Estimated by a model fitted to DFT

formula, symmetry, case, theory, result
wurtzite GaN, -, In on Ga's site next to a vacancy of N, ML-HSE06, neutral complex dissociation energy 0.75 eV
α-Al2O3, R-3c, Ta on the Al site beside Li on the Al site, estimated HSE06, Fermi-level-dependent binding energy at the conduction band's bottom -1.23 eV
HfZrO4, Pc, "first-neighbour pair formed by the O interstitial and La substituting for Hf, an ordered alloy", ML-estimated HSE06, charge-neutral pair binding energy 0.81 eV
monoclinic HfO2, -, La_Hf-N_i complex, surrogate HSE06, binding energy (positive if they attract) (between neutral defects) 2.55 eV
4H-SiC, -, Sc on the Si sublattice paired with N at an interstitial site at nearest-neighbour distance, ML-HSE06, energy released by the reaction Sc_Si(-1) + N_i(-1) → Sc_Si–N_i(-2) 0.16 eV
bixbyite In2O3, -, F_O substitutional defect next to substitutional Y on the In site, surrogate HSE06, neutral binding energy 0.1 eV
monoclinic ZrO2, -, complex of B in place of one Zr atom and substitutional Cl on the O sublattice, surrogate HSE06, binding energy (positive if they attract) (B_Zr(-1) + Cl_O(0) → B_Zr–Cl_O(-1)) 2.06 eV
β-Ga2O3, -, Si_Ga substitution beside a C_Ga substitution, ML-predicted HSE06, binding energy for all-neutral constituents 0.33 eV